Machine-learning estimates, not calculations

Task: estimate the estimated r²SCAN+rVV10 result for BN(110) [F-43m]/Pb3O4(100) [Pbam].
Answer: work of separation 0.89 J/m²

Q: What does estimated r²SCAN+rVV10 give for ZnSnP2(110) [I-42d]/InOF(100) [Fddd]?
A: The work of separation is 1.35 J/m².

Task: estimate the estimated r²SCAN+rVV10 result for P21/m Ir4Si5(001) on P63/mmc Ru(0001).
Answer: work of separation 4.2 J/m²

Q: What does estimated r²SCAN+rVV10 give for P-4m2 AlGaAs2(001) [zincblende (100)] on Pnma LaAsTe(001)?
A: The work of separation is 0.85 J/m².

Q: What does estimated r²SCAN+rVV10 give for Ni3Si(111) [Pm-3m]/FeNi(100) [P4/mmm]?
A: The work of separation is 3.96 J/m².

Q: What does estimated r²SCAN+rVV10 give for Fdd2 Sr3As4(110) on I-42d CdSnAs2(100)?
A: The work of separation is 0.94 J/m².

Task: estimate the estimated r²SCAN+rVV10 result for Ti3SiC2(0001) [P6_3/mmc]/Pd(110) [Fm-3m].
Answer: work of separation 5.29 J/m²

Task: estimate the estimated r²SCAN+rVV10 result for Pnma Ca3SiO(110) on P-3m1 SnSe2(0001).
Answer: work of separation 1.35 J/m²

Task: estimate the estimated r²SCAN+rVV10 result for RuP2(101) [Pnnm]/CdSe(110) [F-43m].
Answer: work of separation 0.98 J/m²

Task: estimate the estimated r²SCAN+rVV10 result for SrPd2(110) [Fd-3m]/LaCuO3(11-20) [R-3c].
Answer: work of separation 2.56 J/m²

Q: What does estimated r²SCAN+rVV10 give for Pnma NiSi(111) on I4/m Hf5Te4(110)?
A: The work of separation is 2.01 J/m².

Task: estimate the estimated r²SCAN+rVV10 result for NbP(001) [I4_1md]/PdCu3(100) [Pm-3m].
Answer: work of separation 3.97 J/m²

Q: What does estimated r²SCAN+rVV10 give for LaRu2(111) [Fd-3m]/SrF2(111) [Fm-3m] (remark: this method failed a lab check: work of separation)?
A: The work of separation is 0.6 J/m².

Task: estimate the estimated r²SCAN+rVV10 result for Gd2BiO2(001) [I4/mmm]/TbZn(100) [Pm-3m].
Answer: work of separation 2.61 J/m²

Q: What does estimated r²SCAN+rVV10 give for YH2(111) [Fm-3m]/CaMg2N2(0001) [P-3m1] (remark: this method failed a lab check: work of separation)?
A: The work of separation is 1.32 J/m².

Q: What does estimated r²SCAN+rVV10 give for Sr2Ru3O10(10-1) [C2/m]/YSi2(001) [I4_1/amd]?
A: The work of separation is 4.21 J/m².